# Machine-learning estimates for known or invented materials (not calculations)

| crystal | functional | free energy of segregation to grain boundaries [eV] |
|---|---|---|
| I in Ni at 700 K | ML-r2SCAN meta-GGA | -1.31 |
| Ag with Mg in solid solution (900 K) | ML-r2SCAN meta-GGA | -0.13 |
| Ru with Tl in solid solution (500 K) | ML-r2SCAN meta-GGA | -0.98 |
| O in Au at 500 K | ML-r2SCAN meta-GGA | -0.39 |
| I in Cu at 850 K | ML-r2SCAN meta-GGA | -1.26 |
| Ta with Te in solid solution (800 K) | ML-r2SCAN meta-GGA | -0.93 |
| Cu with S in solid solution (750 K) | ML-r2SCAN meta-GGA | -0.95 |
| Al with Ca in solid solution (400 K) | ML-r2SCAN meta-GGA | -1.14 |
| Mo with Na in solid solution (500 K) | ML-r2SCAN meta-GGA | -1.19 |
| V in Pd at 550 K | ML-r2SCAN meta-GGA | -0.09 |
| Cu with As in solid solution (800 K) | ML-r2SCAN meta-GGA | -0.58 |
| Bi in Mo at 750 K | ML-r2SCAN meta-GGA | -1.61 |
| W with Ba in solid solution (900 K) | ML-r2SCAN meta-GGA | -3.05 |
| Pt with As in solid solution (800 K) | ML-r2SCAN meta-GGA | -0.67 |
| Ni with Mg in solid solution (400 K) | ML-r2SCAN meta-GGA | -0.61 |
| Ru with P in solid solution (800 K) | ML-r2SCAN meta-GGA | -1.39 |
| W with Cl in solid solution (550 K) | ML-r2SCAN meta-GGA | -2.81 |
| Ti dissolved in Co (hcp) at 850 K | ML-r2SCAN meta-GGA | -0.30 |
| Ni with In in solid solution (400 K) | ML-r2SCAN meta-GGA | -0.74 |
| Mo with Br in solid solution (500 K) | ML-r2SCAN meta-GGA | -1.78 |
| Rh with Pt in solid solution (700 K) | ML-r2SCAN meta-GGA | -0.22 |
| Cu with Au in solid solution (550 K) | ML-r2SCAN meta-GGA | -0.33 |
| W with Mn in solid solution (550 K) | ML-r2SCAN meta-GGA | -0.66 |
| Ni with Ta in solid solution (400 K) | ML-r2SCAN meta-GGA | -0.52 |
| Au with Ir in solid solution (750 K) | ML-r2SCAN meta-GGA | -0.06 |
| Bi in Pt at 800 K | ML-r2SCAN meta-GGA | -0.67 |
| In in Cu at 850 K | ML-r2SCAN meta-GGA | -0.54 |
| Bi in Co at 600 K | ML-r2SCAN meta-GGA | -1.06 |
| P in Cu at 750 K | ML-r2SCAN meta-GGA | -0.84 |
| Ti with N in solid solution (500 K) | ML-r2SCAN meta-GGA | -0.08 |
| Ti with B in solid solution (550 K) | ML-r2SCAN meta-GGA | -0.40 |
| Ti in Pd at 600 K | ML-r2SCAN meta-GGA | -0.02 |